Machine-learning estimates, not calculations

[ML-estimated HSE] gallium monoarsenide (GaAs), Si_As-Sr_Ga complex: binding energy (positive if they attract) (Si_As(-1) + Sr_Ga(0) → Si_As–Sr_Ga(-1)) = 0.19 eV
[ML-predicted HSE] monoclinic gallia, Li_Ga-Oᵢ complex: binding energy (positive if they attract) (Li_Ga(-2) + O_i(0) → Li_Ga–O_i(-2)) = 0.6 eV
[ML-HSE] bixbyite indium sesquioxide, Sn_In-Y_In complex: binding energy (positive if they attract) (Sn_In(+1) + Y_In(0) → Sn_In–Y_In(+1)) = 0.02 eV
[ML-predicted HSE] h-boron nitride, C_B-Sn_B complex: binding energy (positive if they attract) (C_B(-1) + Sn_B(-1) → C_B–Sn_B(-2)) = 0.88 eV
[estimated HSE] 4H-carborundum, Al_Si-Nᵢ complex: binding energy (positive if they attract) (Al_Si(-1) + N_i(0) → Al_Si–N_i(-1)) = 0.29 eV
[ML-estimated HSE] anatase TiO2 in I41/amd, C on O's site next to interstitial Na: binding energy (positive if they attract) (between neutral defects) = 0.66 eV
[estimated HSE] diamond-cubic Ge in Fd-3m, vacancy of Ge next to interstitial Na: binding energy (positive if they attract) (Fermi level at the conduction band's bottom) = 1.51 eV
[ML-HSE] monoclinic indium gallium zinc oxide (InGaZnO₄) in P2/m, Ag_In-Sc_In complex, chemically ordered alloy: binding energy (positive if they attract) (Ag_In(-1) + Sc_In(0) → Ag_In–Sc_In(-1)) = 0.14 eV
[estimated HSE] aluminium nitride (AlN), In_Al-Zr_Al complex: binding energy (positive if they attract) (In_Al(0) + Zr_Al(+1) → In_Al–Zr_Al(+1)) = -0.03 eV
[ML-HSE] diamond (carbon), B_C-Pd_C complex: binding energy (positive if they attract) (between neutral defects) = 3.01 eV
[surrogate HSE] molybdenite (molybdenum(IV) sulfide) in P6₃/mmc, Sn_Mo-Hᵢ complex: binding energy (positive if they attract) (Fermi level at the conduction band's bottom) = 0.64 eV
[ML-HSE] zinc-blende GaP in F-43m, Cl on P's site next to S on P's site: binding energy (positive if they attract) (Cl_P(+2) + S_P(+1) → Cl_P–S_P(+3)) = -0.6 eV
[estimated HSE] cadmium(II) telluride (CdTe), Si_Cd-Coᵢ complex: binding energy (positive if they attract) (between neutral defects) = 0.45 eV
[surrogate HSE] gallium mononitride (GaN), Mn_Ga-S_N complex: binding energy (positive if they attract) (between neutral defects) = 2.45 eV
[estimated HSE] m-hafnium dioxide, Nb_Hf-Nb_Hf complex: binding energy (positive if they attract) (Nb_Hf(+1) + Nb_Hf(+1) → Nb_Hf–Nb_Hf(+2)) = -0.13 eV
[ML-predicted HSE] cubic scandium(III) oxide, Fe_Sc-N_O complex: binding energy (positive if they attract) (Fe_Sc(0) + N_O(+4) → Fe_Sc–N_O(+4)) = 0.98 eV
[surrogate HSE] wurtzite ZnO in P63mc, As on O's site next to Cl on O's site: binding energy (positive if they attract) (between neutral defects) = 1.43 eV
[ML-predicted HSE] zinc-blende ZnS, Nb_Zn-Cᵢ complex: binding energy (positive if they attract) (Nb_Zn(+1) + C_i(+2) → Nb_Zn–C_i(+3)) = -0.81 eV
[ML-HSE] baddeleyite (zirconium oxide), Nb_Zr-Sn_Zr complex: binding energy (positive if they attract) (between neutral defects) = 0.04 eV
[ML-estimated HSE] α-quartz silicon(IV) oxide in P3₂21, As_Si-Nᵢ complex: binding energy (positive if they attract) (As_Si(-1) + N_i(-1) → As_Si–N_i(-2)) = -0.42 eV
[ML-predicted HSE] α-aluminium oxide, Cd_Al-Nᵢ complex: binding energy (positive if they attract) (Cd_Al(-1) + N_i(+1) → Cd_Al–N_i(0)) = 0.81 eV
[ML-predicted HSE] monoclinic ordered Hf₀.₅Zr₀.₅O₂ in Pc, Va_O-Crᵢ complex, chemically ordered alloy: binding energy (positive if they attract) (v_O(0) + Cr_i(-1) → v_O–Cr_i(-1)) = 1.23 eV
[ML-predicted HSE] ZnTe in F-43m, Sr on Zn's site next to interstitial H: binding energy (positive if they attract) (Fermi level at the valence band's top) = 0.28 eV
[ML-estimated HSE] hexagonal La2O3 in P-3m1, C on La's site next to C on La's site: binding energy (positive if they attract) (C_La(+2) + C_La(+3) → C_La–C_La(+5)) = 0.92 eV